| Formula | Symmetry | System | Functional | Remark | Result |
|---|---|---|---|---|---|
| a-SiO$_2$/thallium oxide/a-HfO$_2$ heterostructure | - | - | ML-r2SCAN | a learned potential made the glass; this method failed a lab check; the HfO2 is largely crystalline | change in threshold voltage -1.157 V |
| TaRh$_3$/InGaP$_2$ (110) metal-semiconductor junction | - | - | ML-r2SCAN with HSE06 band edges | this method failed a lab check | barrier height Φ$_{Bn}$ 0.83 eV |
| orthorhombic LiHgAsS$_3$ | Fdd2 | 300 K | ML-r2SCAN | - | isotopically pure lattice thermal conductivity 0.55 W m-1 K-1 |
| tetragonal NiCo$_3$S$_4$ | I$\bar{4}$2m | - | ML-r2SCAN+rVV10 | - | Drude plasma energy ħΩ_p 2.07 eV |
| rhombohedral GaAl$_4$As$_5$ | R3m | Ge at the As position (GeAs) | an ML model of the study of a defect (r2SCAN+rVV10, against HSE06's band edges) | further charges may be stable | formation energy of the defect with the Fermi level at mid-gap, under growth conditions that favour it 0.48 eV |
| cubic Au (110)/tetragonal CaMoO$_4$ (112) stack | - | - | ML-r2SCAN+rVV10 with HSE06 band edges | this method failed a lab check | barrier height Φ$_{Bn}$ 1.11 eV |
| Ir (100)/single-layer MoSe$_2$ | - | - | ML-r2SCAN+rVV10 | - | W$_{ad}$ (unrelaxed) 1.51 J/m^2 |
| La$_{0.5}$Bi$_{0.5}$Al$_{0.75}$In$_{0.25}$O$_3$/KTaO$_3$ heterostructure, coherently strained to (001)-oriented NdScO$_3$ | - | - | an ML model of a dielectric-dependent hybrid with spin–orbit coupling | this method failed a lab check | VBO (La$_{0.5}$Bi$_{0.5}$Al$_{0.75}$In$_{0.25}$O$_3$ − KTaO$_3$) 0.34 eV |
| Tl4Sn2PAsO13 | Pc | - | ML-r2SCAN | - | isotope-pure κ$_{ph}$ at T = 300 K, averaged over directions (BTE, r2SCAN) 0.74 W m-1 K-1 |
| tetragonal La$_6$Re$_2$S$_2$N$_5$ | I$\bar{4}$m2 | - | ML-r2SCAN | - | K$_0$ 117 GPa |
| tetragonal YbDyTi$_2$Al$_2$ | I4/mmm | - | ML-r2SCAN | - | K$_0$ 68 GPa |
| P63mc GaN(10-10) on R3m MoS2(0001) | - | - | ML-r2SCAN+rVV10 | this method failed a lab check | work of separation W$_{sep}$ 0.45 J/m^2 |